Task: estimate the ML-HSE06+SOC result for the Al0.9375Ga0.0625As0.125Sb0.875/Al0.625Ga0.375As0.5Sb0.5 interface on In0.625Al0.375As(001) (remark: this method failed a lab check).
Answer: ΔEv (Al0.9375Ga0.0625As0.125Sb0.875 relative to Al0.625Ga0.375As0.5Sb0.5) 0.21 eV

Q: What does ML-r2SCAN+rVV10 give for Al0.7Sr0.24Mg0.06O1.35 glass (remark: a learned potential made the glass)?
A: The formation energy is -3.24 eV atom⁻¹.

Q: What does ML-r2SCAN+rVV10 give for KHg2Cl5 in P21/m?
A: The static dielectric constant κ is 12.9.

Task: estimate the ML-DFT-HSE06 result for the La_In defect in RaIn2Se4 in Fddd (remark: further charges may be stable).
Answer: trap level Et − Ev (0/−) 2.73 eV

Task: estimate the ML-r2SCAN+rVV10 result for the IrO2 (101)/TiIr3 (100) interface (remark: this method failed a lab check).
Answer: work of separation 4.61 J/m²

Task: estimate the ML-r2SCAN+rVV10 result for the (031) surface of Nb2F in C222.
Answer: E_vac − EF 3.91 eV

Q: What does ML-r2SCAN with HSE06 band edges give for HfC on an AlN (10-10) substrate (remark: this method failed a lab check)?
A: The n-type Schottky barrier height is 2.59 eV.

Q: What does ML-DFT-r2SCAN give for Ti6CoP2 in P-62m?
A: The plasma frequency is 2.92 eV.

Q: What does ML-DFT-r2SCAN give for La2Nb3In15Cu20Ge10 (210) in F-43m?
A: The surface energy is 1.04 J/m².

Q: What does ML-DFT-r2SCAN give for La3CuO7 in P63/mmc?
A: The bulk elastic modulus is 129 GPa.

Task: estimate the ML-DFT-r2SCAN result for amorphous W67P26B7 (remark: a learned potential made the glass; the modulus is about 15% above a fully relaxed glass's).
Answer: elastic modulus 222 GPa

Task: estimate the ML-DFT-HSE06 result for NH4BeAs3S6 in R3.
Answer: predicted E_gap 2.97 eV

Q: What does ML-r2SCAN+rVV10 give for P63/mmc Zr(10-11) on P63/mmc CuScO2(10-10) (remark: this method failed a lab check)?
A: The work of separation is 2.63 J/m².

Task: estimate the ML-HSE06+SOC result for the AlSb/Al0.75Ga0.25Sb interface on GaSb(001) (remark: this method failed a lab check).
Answer: ΔEc (Ga0.25Al0.75Sb relative to AlSb) 0.02 eV

Q: What does ML-DFT-r2SCAN give for Cr2Ga3Ge42Sb7 in F-43m?
A: The bulk elastic modulus is 62 GPa.

Q: What does ML-r2SCAN+rVV10 with HSE06 band edges give for the interface between Sr (001) and Al2O3 (01−12) (corundum structure)?
A: The n-type Schottky barrier height is 2.77 eV.

Q: What does ML-r2SCAN+rVV10 give for the interface between Ni (111) and Ta2Si (101) (CuAl2 structure) (remark: this method failed a lab check)?
A: The work of separation is 4.69 J/m².

Task: estimate the ML-DFT-HSE06 result for the Ca_Ba defect in BaGaSnH in P3m1 (remark: further charges may be stable).
Answer: trap level Et − Ev (0/−) 1.09 eV

Q: What does ML-DFT-HSE06 give for YNbO4 (010) in C2/c (from the bulk band edges)?
A: The valence band maximum below the vacuum level is 8.45 eV.

Q: What does ML-DFT-r2SCAN give for Cd6Co2Cu3O11 in P-1 (temp. 300 K)?
A: The kL (no isotope scattering) is 4.8 W/(m·K).

Q: What does ML-r2SCAN+rVV10 give for Hf2Ti3Cu3Se9 in I-4m2?
A: The bulk elastic modulus is 79 GPa.

Q: What does ML-DFT-r2SCAN give for AuGa2 on ZnO(10-10)?
A: The interface energy E_int is 0.67 J/m².

Q: What does ML-DFT-r2SCAN give for Hf4Al4C7 in P-3m1?
A: The rigidity modulus is 162 GPa.

Q: What does ML-r2SCAN+rVV10 give for WMo3Te2S6 (11-22) in P-6m2?
A: The surface energy is 1.33 J/m².